Machine-learning estimates, not calculations

4H-SiC [P63mc], F on C's site next to interstitial Na | ML-HSE06 | binding energy (positive if they attract) (F_C(+3) + Na_i(+1) → F_C–Na_i(+4)): -1.2 eV
m-HfO₂, rhenium–niobium complex (Re_Hf–Nb_Hf) | ML-estimated HSE06 (remark: shallow levels aren't counted) | transition level above valence band (+3/+2): 2.37 eV